# Approximate values from a learned model for materials that may not exist (not calculations)

[ML-HSE06] Mg3CdS4 (Pmn21): estimated band gap with spin-orbit coupling = 3.88 eV
[ML-r²SCAN] monoclinic PaBe2Li3Se6 (C2/c, no. 15): estimated band gap with spin-orbit coupling = 1.43 eV
[ML-HSE06] monoclinic Y6GeTe2Ti3 (C2/m, no. 12): estimated band gap with spin-orbit coupling = 0.06 eV
[ML-r2SCAN+U] tetragonal SnAmCoO6 (P42nm, no. 102): estimated band gap with spin-orbit coupling = 0.59 eV
[ML-HSE06] orthorhombic Ba2CO4 (Cmce, no. 64): estimated band gap with spin-orbit coupling = 5.81 eV
[ML-HSE06] cubic Rb2SeI6 (Fm-3m, no. 225): estimated band gap with spin-orbit coupling = 1.22 eV
[ML-HSE06] tetragonal CdZn3Te4 (I-42m, no. 121): estimated band gap with spin-orbit coupling = 1.75 eV
[ML-r²SCAN] trigonal Ga3Ba3SbSi2O14 (P321, no. 150): estimated band gap with spin-orbit coupling = 4.19 eV